Estimates, from a fitted model

Each compound, then its ML-estimated bulk modulus [GPa]
Fe1.69Ni1.31P (iron nickel phosphide) 180
Ag2IrO3 (silver iridium oxide) 130
VFeP0.95Ge0.05 200
GaI (gallium iodide) 20
RbCa2B2H11 26
Y7Ni3 52
Cd2Pr2C10Br2O11 41
intermetallic Eu3W2 41
Pt3Se (platinum selenide) 150
KN2C2F 12
Dy3Ni4Al12 (space group P63/mmc) 100
Ba(IrSb3)4 (space group Im-3) 110
YFe4Sb12 (yttrium iron antimonide) 90
Ni4Sb9.8Sn2.2 80
Ba3MoSb0.8Nb0.2O8.5 74
FeNiO2 (iron nickel oxide) 160
CaTi(GeO3)3 110
Be2FeH6 (beryllium iron hydride) 80
CdSnSb2 48
intermetallic Er2SnPd2 100
BaHf6C8 (barium hafnium carbide) (space group Imm2) 180
Li2Mn2.06Ni1.94O8 (lithium manganese nickel oxide) (space group Fd-3m) 130
LiCeSi (lithium cerium silicide) 50
Na4Sn5O12 (sodium tin oxide) (space group P3) 110